ML-r²SCAN+U gives Fe4 O17 Se2 W1 Y3 [P1, #1] a formation energy of -2.22 eV/atom.
ML-HSE06 + spin-orbit coupling predicts that the junction between In0.5625Ga0.4375As and Zn0.375Cd0.1875Mg0.4375Se, pseudomorphic on InP(001) (remark: this method failed a lab check) has a hole barrier from In0.5625Ga0.4375As into Zn0.375Cd0.1875Mg0.4375Se of 1.23 eV.